Estimated by a model fitted to DFT

{"formula": "CoSn(101̄0)/Ag₂ZnSiS₄(010) interface", "xc": "ML-predicted r²SCAN+rVV10", "remark": "this method failed a lab check: work of separation", "work of separation [J/m²]": 1.16}